Estimated by a model fitted to DFT

## film of Sn2S3 (001) [Pnma] on PbSe (111) [Fm-3m]
ML-r²SCAN+rVV10 results
work of interfacial separation: 0.28 J m⁻²